{"formula": "amorphous Hf55Si45 oxynitride with 31% N", "xc": "ML-r²SCAN", "remark": "a learned potential made the glass", "DC dielectric constant": 13.5}
{"formula": "LaSeTeTl", "sg": "F-43m", "case": "(1 1 0) surface, from the bulk band edges", "xc": "ML-HSE", "ionisation energy [eV]": 4.63}
{"formula": "Sn2O (tin oxide)", "sg": "P21/c", "xc": "ML-r²SCAN", "estimated band gap [eV]": 0.00}
{"formula": "nickel monoaluminide (110) (Pm-3m)/rubidium germanium iodide (100) (Pm-3m) interface, coincidence cell 3", "xc": "ML-r2SCAN+rVV10 with HSE06 band edges", "remark": "this method failed a lab check", "n-type Schottky barrier [eV]": 0.74}
{"formula": "osmium(0001) deposited on scheelite-structured barium tungstate (101)", "xc": "ML-r2SCAN+rVV10 with HSE06 band edges", "n-type Schottky barrier [eV]": 2.52}
{"formula": "Ba4SrMnO6 (barium strontium manganese oxide)", "sg": "P-3", "xc": "ML-r²SCAN", "formation enthalpy [eV atom⁻¹]": -2.65}
{"formula": "interface between MgRh and gallium arsenide (110)", "xc": "ML-r²SCAN", "interfacial energy γ [J/m2]": 0.19}
{"formula": "C12H20N2OSi", "sg": "P21", "case": "(100) surface, from the bulk band edges", "xc": "ML-HSE", "ionisation energy [eV]": 5.38}
{"formula": "Cl2O8Pr2Ti3", "sg": "Pbcn", "case": "Zr substitutional on Pr", "xc": "ML-r2SCAN with HSE06 band edges", "remark": "further charges may be stable; 4f levels left out", "ε(0/-) − E_v [eV]": 4.68}
{"formula": "C3NbOV2", "sg": "Cmc21", "xc": "ML-r2SCAN+rVV10", "unscreened plasma frequency [eV]": 2.93}
{"formula": "interface between Ca5Si3 and diamond(100)", "xc": "ML-r2SCAN with HSE06 band edges", "remark": "this method failed a lab check", "n-type Schottky barrier [eV]": 4.24}
{"formula": "β-BH4K", "case": "(1 1 0) surface", "xc": "ML-r²SCAN", "ionisation energy [eV]": 6.93}
{"formula": "O6SeW", "sg": "P31", "xc": "ML-r²SCAN", "lattice contribution to the thermal conductivity at room temperature (directional average, single isotope per element, r2SCAN + BTE) [W/m·K]": 8.2}
{"formula": "interface between V3Rh and Ga2AsP(110)", "xc": "ML-r2SCAN with HSE06 band edges", "remark": "this method failed a lab check", "n-type Schottky barrier [eV]": 1.01}
{"formula": "GeI2Na", "sg": "P2/m", "xc": "ML-HSE", "estimated band gap [eV]": 1.50}
{"formula": "a-La0.66P0.25Nb0.09O1.84", "xc": "ML-r2SCAN with HSE06's shift", "remark": "a learned potential made the glass; this method failed a lab check", "estimated Tauc gap [eV]": 4.98}
{"formula": "BaWO4", "sg": "P21/c", "case": "Nb on W's site, in the growth that favours it most", "xc": "ML-r2SCAN with HSE06 band edges", "remark": "further charges may be stable", "formation energy ΔE_f with the Fermi level at the center of the bandgap [eV]": 0.68}
{"formula": "LaCo5P3 (lanthanum cobalt phosphide)", "sg": "Cmcm", "case": "(1 1 1) surface", "xc": "ML-r²SCAN", "surface formation energy [J/m2]": 1.79}
{"formula": "interface between Au2Bi and silicon(111)", "xc": "ML-r²SCAN", "interfacial energy γ [J/m2]": 0.28}
{"formula": "a-SiO2/(Dy,Gd)O_x/a-HfO2 (Dy:Gd = 50:50 in the interlayer)", "xc": "ML-r²SCAN", "remark": "a learned potential made the glass; this method failed a lab check; the HfO2 is largely crystalline", "Vth change [V]": -0.416}
{"formula": "intermetallic Eu3Al14Ni2Au4", "sg": "I4/mmm", "case": "(1 1 2) surface", "xc": "ML-r²SCAN", "vacuum work function [eV]": 3.89}
{"formula": "Cd7Ge16Mg8P32Zn", "sg": "P21/c", "case": "missing Mg atom", "xc": "ML-DD-RSH-CAM", "remark": "further charges may be stable", "ε(+/0) − E_v [eV]": 0.40}
{"formula": "BFMgO2", "sg": "I-42m", "xc": "ML-r²SCAN", "formation enthalpy [eV atom⁻¹]": -2.96}
{"formula": "CdV2O6 (cadmium vanadium oxide)", "sg": "P-1", "case": "(1 1 1) surface", "xc": "ML-r2SCAN+U", "ionisation energy [eV]": 7.92}
{"formula": "interface between Pd3Pb and diamond(111)", "xc": "ML-r2SCAN with HSE06 band edges", "remark": "this method failed a lab check", "n-type Schottky barrier [eV]": 4.03}
{"formula": "LiGaGe (lithium gallium germanide)", "sg": "F-43m", "xc": "ML-r²SCAN", "estimated band gap [eV]": 0.23}
{"formula": "Cs4Ge10La7S14Th5", "sg": "P1", "xc": "ML-r²SCAN", "shear modulus [GPa]": 21.0}
{"formula": "a-As65In14S21", "xc": "ML-r²SCAN", "remark": "a learned potential made the glass", "DC dielectric constant": 18.2}
{"formula": "a-As58Sb14Se28", "xc": "ML-r2SCAN+rVV10", "remark": "a learned potential made the glass", "density (d) [g/cm^3]": 4.92}
{"formula": "interface between cobalt distannide and beryllium telluride (001)", "xc": "ML-r²SCAN", "interfacial energy γ [J/m2]": 0.57}
{"formula": "AgAs3S5", "sg": "C2/m", "xc": "ML-r2SCAN+rVV10", "electron band mass [m_0]": 0.31}
{"formula": "Ba8Ga7Nd7O31Po", "sg": "Cm", "xc": "ML-r²SCAN", "electron band mass [m_0]": 2.61}